Task: estimate the ML-DFT-HSE06 result for the RuAl$_3$(110) surface [#136] (from the bulk band edges).
Answer: E$_{vac}$ − E$_{VBM}$ 4.41 eV

Q: What does ML-r2SCAN+U give for the ZnNi$_4$O$_5$(011) surface [#71] (from the bulk band edges)?
A: The E$_{vac}$ − E$_{VBM}$ is 5.04 eV.